ML-DFT (r2SCAN) gives the (112) face of Ga2Ge2Se (I41/amd, tetragonal) a WF of 4.72 eV.

ML-DFT (r2SCAN) gives the (001) face of Nb3Fe (Fmm2, orthorhombic) a WF of 4.38 eV.

ML-DFT (r2SCAN) predicts that the (20-21) face of Mg7In3Si (P-6m2, hexagonal) has a WF of 3.81 eV.

ML-DFT (r2SCAN) gives the (100) surface of Ca2ZnSi (P21/m) a WF of 2.56 eV.